Estimates, from a fitted model

For each compound: ML-estimated enthalpy of formation [eV/atom]; ML-estimated bulk modulus [GPa]
GdO<sub>3</sub>Rh, -2.5 190
PmGaGeO<sub>5</sub>, -2.7 130
PtC<sub>2</sub>ClN<sub>5</sub>, 0.33 20
InAsO4, -1.7 90
RbI3, -0.9 6.3
ErBrO, -3.3 45
SrH<sub>2</sub>O<sub>2</sub>, -2.0 32
BiS<sub>0.18</sub>Se<sub>0.82</sub>I, -0.36 23
Sm<sub>2</sub>O, -2.1 75
V<sub>2</sub>WSO<sub>7</sub>, -2.1 47
VAuCl<sub>5</sub>, -0.9 13
orthorhombic Pr<sub>5</sub>Ni<sub>4</sub> (Pnma), -0.29 51
Er4Sb3, -1.1 75
SrSi7N10, -1.3 160
Co<sub>7.74</sub>Mo<sub>5.26</sub>, -0.04 240
Ag<sub>2</sub>O<sub>4</sub>Te, -0.75 80
Zr2V2O9, -3.0 90
Eu3B3Hg2O11, -2.6 120
Zn<sub>0.06</sub>In<sub>1.94</sub>O<sub>3</sub>, -1.9 180
Ag<sub>0.79</sub>Sb<sub>0.21</sub>, 0.01 79
Ho<sub>3</sub>Ga<sub>4</sub>, -0.70 79
Li<sub>2</sub>NiP<sub>2</sub>Au<sub>2</sub>F<sub>20</sub>, -2.2 19
ZrFe<sub>5</sub>, -0.14 140
monoclinic Rb<sub>2</sub>SF<sub>6</sub> (P2<sub>1</sub>/c), -2.3 16
In<sub>3</sub>Sb, -0.06 40
Zr15Mn7Si9C3, -0.78 150
Ge<sub>4</sub>Sb<sub>2</sub>O<sub>7</sub>, -1.5 40
Rb<sub>2</sub>TiH<sub>6</sub>, -0.33 22
CsP3IBr15, -0.57 9
FeCo2AgCl2O4, -1.1 61
Li<sub>3</sub>Sn<sub>2</sub>, -0.37 32
Sr<sub>2</sub>Al<sub>2</sub>O<sub>5</sub>, -3.4 130